crystal & functional & conduction band offset E$_{c}$(TeO$_{3}$) − E$_{c}$(CdSe) [eV] \\
\hline
R-3c TeO3(10-11) on P63mc CdSe(10-10) & ML-r²SCAN+rVV10 with HSE06 band edges & -0.7 \\